These notes report only estimates from a machine-learned model of what the named methods would give, not calculations or measurements. Some random noise has been added.

If estimated r²SCAN is used for the boron-on-Si substitution at the junction of Y5Ge3 and Si(111) (remark: an idealized interface), the resulting segregation energy (energy change on moving the dopant from inside the semiconductor to its most stable interface site) is -0.82 eV.
The estimated r²SCAN segregation energy for one silver atom in an interstitial position at the boundary between Si(111) and a film of Zr5Ge3 (Mn5Si3 type) (remark: an idealized interface) is about -2.49 eV.
In this work, the binding energy (positive if they attract) (between neutral defects) for Nb on Si's site next to Te on O's site in Si2N2O (Cmc21) at the estimated HSE level is about -0.1 eV.
The binding energy (positive if they attract) (between neutral defects) obtained with estimated HSE for a complex of a Zr dopant on a Ga site and a Cr dopant on an In site (ZrGa–CrIn) in CuAu-I ordered InGaAs$_2$ (P$\bar{4}$m2, an ordered alloy) is -0.13 eV.
With exchange and correlation described by estimated HSE, the binding energy of the added interstitial for a complex of one vacancy and four Sb on adjoining lattice sites in diamond cubic silicon (No. 227) after capturing interstitial niobium (remark: all defects neutral) is 1.1 eV.
Note that the estimated HSE binding energy of the complex for neutral pair from neutral constituents (energy cost of separating the pair) for the complex formed by Be at the Si position and Ru at the Si position in zinc-blende SiGe (ordered arrangement of the alloy atoms) is 0.38 eV.
The segregation energy (negative when the best interface site is more stable than a site inside the semiconductor) for phosphorus substituting for Si at the interface of Si(110) with an overlayer of ZrSi2 (remark: an idealized interface), according to estimated r²SCAN, is -0.98 eV.
We consider NiAl(110) on molybdenum disilicide-type MoSi2(001) with 13.0 carbon atoms per square nanometre trapped beneath the film (remark: not checked against measurements), for which the estimated r²SCAN relaxed work of separation (cost per unit area of detaching the film, with the impurity on the more favourable face) is 0.8 J m⁻².
At the estimated HSE level, the complex binding energy for neutral pair from neutral constituents (isolated defects minus complex) for a Na–Li defect pair (Na_{Si}–Li_{i}) in diamond cubic Si is 2.2 eV.
With estimated r²SCAN, the segregation energy (dopant energy at the best interface site minus that inside the semiconductor) for a single indium atom replacing Si at the interface between Ni3Ge and Si(111) (remark: an idealized interface) is about -0.8 eV.
We consider the Cr interstitial neighboring a substitutional Ti dopant in diamond (carbon), for which the estimated HSE binding energy E_b (> 0 is attractive) for neutral defects is 3.6 eV.
Evaluating the interface segregation energy for substitutional bismuth on the Si site at the boundary between Si(001) and a film of PdAs2 (relaxed from COD 9012346) (remark: an idealized interface) with estimated r²SCAN gives about -1.2 eV.
The estimated HSE prediction for the binding energy (positive if they attract) (between neutral defects) of interstitial Cl next to interstitial Pd in diamond cubic Si (Fd-3m) is 0.7 eV.
